Machine-learning estimates for real and hypothetical materials (not simulated directly).

ML-r²SCAN and r²SCAN+rVV10 predicts that tetragonal Ag2MgGeTe4 [I-42m] has a static dielectric constant ε0 of 12.
ML-r²SCAN gives monoclinic Rb2Na2CeO4 [C2/m] a static dielectric constant ε0 of 11.
ML-r²SCAN+U and HSE06 predicts that monoclinic SrCaNp2O8 [C2/m] has a static dielectric constant ε0 of 16.
ML-HSE06 gives monoclinic Ni3Mo2O9 [C2/c] a static dielectric constant ε0 of 8.
ML-r²SCAN and r²SCAN+rVV10 predicts that orthorhombic CsAgUSe3 [Cmcm] has a static dielectric constant ε0 of 12.
ML-r²SCAN predicts that orthorhombic K2CaHgSbAs [Pmc2_1] has a static dielectric constant ε0 of 16.
ML-r²SCAN+U and HSE06 predicts that orthorhombic NaGdCoWO6 [Cmc2_1] has a static dielectric constant ε0 of 19.
ML-r²SCAN+U and HSE06 predicts that rhombohedral Ba6Ni5O15 [R32] has a static dielectric constant ε0 of 17.